Estimates, from a fitted model

For each compound: ML-estimated band-gap energy [electron volts]; ML-estimated room-temperature thermal conductivity [W m⁻¹ K⁻¹]
Sr0.2Ca0.8O2 (Fm-3m): 4.78 2.33
Ag2HgBr3: 2.49 0.260
Al2Se2.82S0.18: 3.16 1.56
Ca4As2Cl3: 2.00 2.27
Cu0.95Ni0.05SiO3: 3.43 5.5
Rb2Ga2S5: 3.04 1.27
AgAl0.9Ga0.1Te2: 2.10 0.99
SbTeCl (P6_3mc): 1.14 1.06
K3InP2O8: 5.30 1.94
SrSi2La2O8: 6.79 2.20
Ba0.024Sr0.276Ca0.3Pb0.4MoO4: 3.50 1.83
Te0.78Se0.22: 0.59 1.25
V3Gd(PbO4)3: 2.75 1.46
La3As(SeO)3: 1.50 1.58
Sr2CaRb2(SeO)2: 3.19 1.19
Al0.99Cd0.01Sb0.99S0.01: 1.63 21.5
BaS0.2Se0.8F: 2.07 1.16
SrGdF5: 8.94 2.42
NaAsS3 (C2/m): 2.36 1.53
Cs4HgSe3.96S0.04HO0.5: 1.77 0.342
Al0.02Ga0.98P: 2.27 45.7
Rb6PS5I: 3.08 0.52
Na2KP: 1.37 1.68
Zn0.96Be0.04Te: 2.38 7.3
Cs19Hg7N4Se19O4H19: 1.81 0.474
AsNaO4Sn (Pnnm): 3.82 1.99
LiZrGaO4: 5.23 4.27
Ba1.16Sr0.84ZnWO6: 3.58 2.22
CsYTe3Hg: 1.75 0.53
Pb0.91Sr0.09Se: 0.39 1.10
BaLi2SnTe4: 1.14 1.11
BBaOS: 3.54 2.15